Surrogate-model predictions

P42/mnm IrO2(101) on P42/n Zr3Si(100); surrogate r2SCAN+rVV10; W_sep: 5.67 J/m²
Ba(110) on TiSi2(001) (C49 structure); surrogate r2SCAN+rVV10 (remark: this method has passed no lab check, and failed one on pairs that react); W_sep: 1.55 J/m²
orthorhombic BaCu2S2 (100) with a trigonal NiTe2 (0001) overlayer; surrogate r2SCAN+rVV10 (remark: this method failed a lab check: work of separation); W_sep: 0.88 J/m²
tetragonal CuAl2 (110) with a monoclinic Ni3Sn4 (001) overlayer; surrogate r2SCAN+rVV10; W_sep: 2.07 J/m²
rhombohedral Ni3Se2 (01-12) with a hexagonal Ru2B3 (10-10) overlayer; surrogate r2SCAN+rVV10; W_sep: 1.81 J/m²
cubic InSb (111)A with a hexagonal Ho (0001) overlayer; surrogate r2SCAN+rVV10 (remark: this method failed a lab check: work of separation); W_sep: 2.2 J/m²
cubic ZnTe (100) with a spinel ZnRh2O4 (100) overlayer; surrogate r2SCAN+rVV10; W_sep: 1.66 J/m²
Pm-3m YPd3(111) on P-31c Ti3O(0001); surrogate r2SCAN+rVV10; W_sep: 4.26 J/m²